Estimates, from a fitted model

For each compound: ML-estimated lattice constant a [nm]; ML-estimated thermal conductivity k [W/(m K)]; ML-estimated bulk modulus K [GPa]; ML-estimated ΔH_f [eV per atom]; ML-estimated volume per atom [Å^3]
VCd2N3 (P63mc) | 0.442, 6.8, 127, -0.27, 13.7
trigonal P2SnYZn (P-3m1, #164) | 0.404, 12.1, 66, -0.80, 22
hexagonal GeSrZn (P6_3/mmc, #194) | 0.433, 2.73, 51, -0.53, 25
tetragonal NdO0.25F0.75BiS2 (P4/nmm, #129) | 0.400, 1.41, 68, -1.95, 22
cubic AgF6Rb2Rh (Fm-3m, #225) | 0.87, 0.93, 55, -2.24, 16.3
cubic AsMgPt2 (Fm-3m, #225) | 0.68, 11.2, 153, -0.60, 15.8
tetragonal AsCrCuSc (P4/nmm, #129) | 0.506, 5.8, 109, -0.59, 15.2
LaCo4Nb (P6/mmm) | 0.559, 12.9, 140, -0.16, 15.0
Nb5Sn3 (P63/mcm) | 0.88, 6.7, 148, -0.27, 19.2
O12SSc6Zn4 (I-43m) | 0.84, 5.2, 160, -3.11, 12.3
cubic BrRhTm4 (F-43m, #216) | 1.12, 2.00, 63, -0.98, 26
hexagonal CoGaIn3Se7 (P6_3, #173) | 0.66, 1.32, 39.2, -0.63, 26
tetragonal C4O4Sr (I4/mcm, #140) | 0.84, 3.15, 39.8, -1.29, 13.6
NdMgTa (Im-3m) | 0.495, 9.6, 62, 0.03, 25
Re3Ge (Pm-3n) | 0.531, 13.0, 300, 0.09, 14.5
HoCo10V2 (I4/mmm) | 0.73, 17.5, 179, -0.12, 12.4
tetragonal Er2MgSi2 (P4/mbm, #127) | 0.72, 16.9, 84, -0.73, 21
hexagonal GeTi4 (P6_3/mmc, #194) | 0.552, 9.7, 118, -0.40, 16.6
trigonal AsFeSe4 (P3_121, #152) | 0.614, 2.34, 26.3, -0.24, 23
tetragonal BPt3Yb (P4mm, #99) | 0.400, 20.8, 188, -0.82, 14.9
trigonal As5Ru2Zn4 (P-3m1, #164) | 0.607, 2.73, 92, -0.30, 17.6
cubic CrPd2Sn (Fm-3m, #225) | 0.619, 15.0, 134, -0.45, 16.0
tetragonal Au4CeIn2 (I4/mmm, #139) | 0.70, 14.4, 97, -0.50, 21
hexagonal O13Rb3Si2V3 (P-62c, #190) | 0.95, 1.80, 63, -2.63, 14.8
NaSrSeF (P4/nmm) | 0.425, 2.41, 44.9, -2.66, 21
DyCrSi (P-62m) | 0.447, 4.95, 92, -0.56, 18.7